Machine-learning estimates, not calculations

estimated HSE06 run on ZB GaAs, F_As-W_Ga pair finished: binding energy (positive if they attract) (F_As(+2) + W_Ga(+1) → F_As–W_Ga(+3)) = 0.27 eV
ML-estimated HSE06 run on 3C-SiC, F atom at an interstitial site carrying total charge +1 finished: migration barrier = 2.72 eV
ML-estimated HSE06 run on quartz (SiO2) (P3221), As_O-F_i pair (remark: shallow levels aren't counted) finished: 0/-1 thermodynamic level (from VBM) = 4.85 eV
estimated HSE06 run on hexagonal BN, C_B-Sn_B pair (remark: shallow levels aren't counted) finished: 0/-1 thermodynamic level (from VBM) = 4.83 eV
ML-predicted HSE run on MgO (Fm-3m), interstitial Mn next to interstitial vanadium (V, which isn't a vacancy) (remark: shallow levels aren't counted) finished: (+3/+2) thermodynamic transition level below the conduction band edge = 3.31 eV
ML-predicted HSE06 run on B4 ZnO, Mn on Zn's site next to a vacancy of Zn (remark: shallow levels aren't counted) finished: transition level above valence band (0/-1) = 1.2 eV
estimated HSE06 run on InGaZnO4 (P2/m), complex of Se on the O site and Sn substituting for In, an ordered alloy finished: binding energy (positive if they attract) (Se_O(+2) + Sn_In(+1) → Se_O–Sn_In(+3)) = -0.9 eV
ML-predicted HSE06 run on monoclinic ZrO2, nearest-neighbour configuration of one Cl atom in an interstitial position and the Si-on-Zr substitution (remark: shallow levels aren't counted) finished: transition level above valence band (0/-1) = 3.58 eV
ML-predicted HSE06 run on wurtzite AlN, In_Al-Mg_Al complex finished: fixed-charge binding energy for In_Al(0) + Mg_Al(-1) → In_Al–Mg_Al(-1) = -0.05 eV
ML-HSE06 run on zircon-type ZrSiO4, single Cl atom replacing O and substitutional S on the O site on neighbouring sites finished: binding energy of the pair in charge state +5 = -0.76 eV
ML-HSE06 run on diamond cubic Si (Fd-3m), H interstitial as a nearest neighbour of interstitial Ni finished: binding energy of the pair in charge state -1 = 0.6 eV
ML-HSE06 run on Cu2O (Pn-3m), Ca in place of one Cu atom next to a W atom occupying a Cu site finished: reaction energy gain for Ca_Cu(+1) + W_Cu(-1) → Ca_Cu–W_Cu(0) = 0.75 eV